Properties predicted by machine learning for possibly hypothetical materials (not first-principles results).

At the ML-r²SCAN+rVV10 level, a-Al$_{24.9}$Hf$_{21.2}$O$_{2.7}$N$_{51.3}$ (remark: a learned potential made the glass) shows a mass density ρ$_{m}$ of 6.96 g/cm^3.

According to ML-r²SCAN+rVV10, amorphous Ni80Zr12Sc8 oxide (remark: a learned potential made the glass) has a mass density ρ$_{m}$ of 5.52 g/cm^3.